Machine-learning estimates, not calculations

Task: estimate the ML-estimated HSE result for a Li–In defect pair (Li_Al–In_Al) in AlN.
Answer: binding energy (positive if they attract) (Fermi level at mid-gap) 0.02 eV

Task: estimate the surrogate HSE result for a Be–S defect pair (Be_i–S_O) in beta-Ga2O3.
Answer: binding energy (positive if they attract) (S_O(+2) + Be_i(+2) → S_O–Be_i(+4)) -0.94 eV

Task: estimate the ML-estimated HSE result for a vacancy of Hf next to interstitial O in HfO2 [Pca21].
Answer: binding energy (positive if they attract) (v_Hf(-4) + O_i(0) → v_Hf–O_i(-4)) 1.3 eV

Q: What does ML-HSE give for Mg on Si's site next to Pt on C's site in 4H-SiC [P63mc]?
A: The binding energy (positive if they attract) (Mg_Si(0) + Pt_C(+2) → Mg_Si–Pt_C(+2)) is 3.32 eV.

Task: estimate the ML-predicted HSE result for Ge on Si's site next to Sr on Si's site in β-Si3N4 [P63/m].
Answer: binding energy (positive if they attract) (Ge_Si(0) + Sr_Si(0) → Ge_Si–Sr_Si(0)) 0.26 eV

Q: What does ML-predicted HSE give for a Ca–Be defect pair (Ca_Al–Be_Al) in α-Al2O3 [#167]?
A: The binding energy (positive if they attract) (Be_Al(-1) + Ca_Al(-1) → Be_Al–Ca_Al(-2)) is -0.29 eV.

Q: What does estimated HSE give for B at the Zn position neighboring Li at the Zn position in zincite (ZnO)?
A: The binding energy (positive if they attract) (Fermi level at the conduction band's bottom) is 0.63 eV.

Q: What does surrogate HSE give for a N–Cr defect pair (N_i–Cr_i) in Si?
A: The binding energy (positive if they attract) (Cr_i(+1) + N_i(0) → Cr_i–N_i(+1)) is 1.46 eV.